Estimates, from a fitted model

Each compound, then its ML-estimated E_g [eV]
Dy3Al0.5Sn0.75Si0.25S7: 2.31
SrTlI5O15: 3.52
La0.22Y0.78H3: 2.38
Ag0.4I0.6Cl: 1.89
Sn0.85Ge0.15S2: 2.59
AgLuS2: 2.56
BiS0.43Se0.57I: 1.33
Mg3Sc0.04Sb1.98Te0.02 (P-3m1): 0.85
DyCd3P3: 1.04
AgVBr2O8: 2.20
cubic Cr7.42Fe1.58O8 (#225): 1.35
Ag3RbTb2Se5: 1.71
Rb2AgLa0.12Sb0.88Br6: 2.21
SbAsSe3.75O1.25: 1.69
KGeI3: 1.85
CsP: 1.25
BiNb8DyCl2O22: 3.02
Ba2La0.96Ce0.04Ag5S6: 1.98
GdCl2.55F0.45: 5.75
Sm2Zr2Se4.2O2.8: 1.46
Ba5Ta2.2Nb8.8O30: 3.38
Ga1.7Co0.3O3: 3.52
CuSb(PSe3)2: 1.42
Li0.95Zn0.03Hf1.97Ga0.05N3: 2.48
Ge0.82Pb0.18Se: 0.93
Ba0.6Zn0.4ErAgS3: 2.36
EuBi0.5Tl0.5Se3: 0.67
AlP0.4Sb0.6: 1.72
Ba0.3Sr0.7MgC2O6: 6.59
Cd0.19Hg0.81Te (F-43m): 0.13
NiNb2S5: 0.28
CoFeO3: 1.49